ML-r2SCAN meta-GGA gives CaCu2Rh5 (P-1) an ωp of 3.3 eV.